Surrogate-model predictions

crystal  space group  system  theory  remark  result
3C-SiC  F-43m, No. 216  complex of a gold substitutional on silicon and a vanadium substitutional on silicon  ML-DFT-HSE06  -  association energy (positive if bound) for Au_Si[0] + vanadium_Si[+] → (Au_Si–vanadium_Si)[+] 0.32 eV
m-HfO2  -  Li_Hf-Si_O pair  surrogate HSE06  -  binding energy of the pair in charge state -5 -0.86 eV
Al2O3  -  Ag_Al with a neighbouring V_Al, q = -4, θ-phase  ML-predicted r2SCAN  -  rate-limiting migration barrier 2.32 eV
diamond cubic Si  Fd-3m  single O atom replacing Si and substitutional Au on the Si site on neighbouring sites  surrogate HSE06  -  binding energy (positive if they attract) (Fermi level at the valence band's top) 1.6 eV
wurtzite GaN  P63mc  substitutional Si on the N site as a nearest neighbour of the C-on-Ga substitution  estimated HSE06  shallow levels aren't counted  +1/0 thermodynamic level (from VBM) 1.17 eV
wurtzite AlN  -  P on the N sublattice and an extra H atom between lattice sites on neighbouring sites  ML-estimated HSE06  shallow levels aren't counted  +3/+1 thermodynamic level (from VBM) 0.1 eV
zinc-blende GaAs  -  nearest-neighbor pair of Zn on the Ga site and Sr at a Ga site  estimated HSE06  shallow levels aren't counted  transition level for 0/-1 relative to the VBM 0.27 eV
germanium  -  single Se atom replacing Ge in the first coordination shell of the Ga-on-Ge substitution  ML-estimated HSE06  -  Fermi-level-dependent binding energy at mid-gap 0.94 eV
bulk hexagonal BN  -  V_N-Li_i complex  surrogate HSE06  -  binding energy (Fermi level at the valence band's top) -0.68 eV
α-quartz SiO2  -  Cu substituting for Si as a nearest neighbour of substitutional Sr on the Si site  estimated HSE06  -  equilibrium binding energy at mid-gap 0.11 eV
monoclinic ZrO2  -  Be on Zr's site next to Cl on O's site  ML-predicted HSE06  shallow levels aren't counted  position of the +1/-1 level above the VBM 1.32 eV